A fitted model's guesses for real and hypothetical materials:

FeGeS8SbTl3Y2 (P-1) | ML-r2SCAN+rVV10 | magnetization M 0.000 Bohr magnetons per atom